Surrogate-model predictions

| Formula | Space group | System | Method | Migration barrier [eV] |
|---|---|---|---|---|
| cubic cadmium(II) telluride (CdTe) | F4̄3m | interstitial He diffusion, zinc-blende, net charge 0 | surrogate r²SCAN | 0.55 |
| TiO2 | P42/mnm | vanadium migration by the interstitial mechanism, rutile, charge +2 | ML-r²SCAN | 1.46 |
| cubic indium sesquioxide (In₂O₃) | Ia3̄ | interstitial W diffusion, bixbyite, singly positive | estimated r²SCAN | 1.51 |
| cubic yttrium aluminum garnet (Y₃Al₅O₁₂) | Ia3̄d | interstitial Sn diffusion, garnet, net charge +4 | ML-estimated r²SCAN | 1.67 |
| monoclinic gallia (Ga₂O₃) | C2/m | interstitial Re diffusion, β-phase, net charge +5 | ML-estimated r²SCAN | 1.54 |
| orthorhombic nickel monosilicide (NiSi) | Pnma | O–vacancy pair moving on the Ni sublattice, orthorhombic | ML-r²SCAN | 2.11 |
| tetragonal zirconium oxide (ZrO₂) | P4₂/nmc | interstitial Si diffusion, tetragonal, doubly positive | ML-predicted HSE06 | 1.72 |
| cubic calcium difluoride (CaF₂) | Fm3̄m | interstitial In diffusion, fluorite-type, triply positive | surrogate r²SCAN | 2.28 |